Estimated by a model fitted to DFT

[ML-HSE06] β-Ga2O3, extra, interstitial cobalt atom beside a missing gallium atom: fixed-charge binding energy for v_Ga(-3) + Co_i(+1) → v_Ga–Co_i(-2) = 2.62 eV
[ML-predicted HSE06] c-Si, interstitial Mn atom as a nearest neighbour of the N-on-Si substitution: binding energy of the complex formed via N_Si(0) + Mn_i(+1) → N_Si–Mn_i(+1) = 1.86 eV